# Approximate values from a learned model for known or invented materials (not simulated directly)

YNb(PO4)2(SO4) in Cc by ML-r2SCAN shifted to the HSE06 gap -> static electronic birefringence 0.029